ML-HSE06 with spin–orbit coupling predicts that Zn0.375Cd0.625Se/In0.9375Ga0.0625As0.5625P0.4375 on InP(001) (remark: this method failed a lab check) has a VBO (Zn₀.₃₇₅Cd₀.₆₂₅Se relative to In₀.₉₃₇₅Ga₀.₀₆₂₅As₀.₅₆₂₅P₀.₄₃₇₅) of -0.7 eV.